compound; space group; case; theory; remark; result
BeB9O16H3; C2, no. 5; at a temperature of 300 K; ML-r2SCAN meta-GGA; -; isotopically pure lattice thermal conductivity 16.5 W/(m K)
Fm-3m CaSe (100) with a P4/mmm TiAl (001) overlayer; -; -; ML-r2SCAN+rVV10 with HSE06 band edges; this method failed a lab check; electron barrier 0.16 eV